Estimates for ideal, clean interfaces

When body-centered cubic V (110) deposited on orthorhombic YGe (001) is calculated with ML-predicted r2SCAN+rVV10, the work of interfacial separation is 2.81 J m⁻².